A fitted model's guesses for materials that may not exist (not first-principles results)

- La26.8Y10Al3.2O60 glass: ML-r2SCAN+rVV10 (remark: a learned potential made the glass) elastic modulus (E) 85 GPa